Estimated by a model fitted to DFT

4H-SiC in P63mc, (Ni_i + B_Si) complex by estimated HSE06 (remark: shallow levels aren't counted) → (-1/0) thermodynamic transition level above the valence band edge 1.89 eV
theta-Al2O3, (Ta_Al + Si_Al) complex by estimated HSE06 (remark: shallow levels aren't counted) → (-1/0) thermodynamic transition level above the valence band edge 5.82 eV